Estimates from a network trained on simulations for possibly hypothetical materials (not simulated directly)

## ordered Sn0.5Ge0.5Se in Pm, #6, Ag_i center
an ML model of the study of a defect (r²SCAN+rVV10, against HSE06's band edges) results
remark: further charges may be stable
defect formation energy (DFE) with EF at the center of the band gap, under defect-favoring growth conditions: 1.2 eV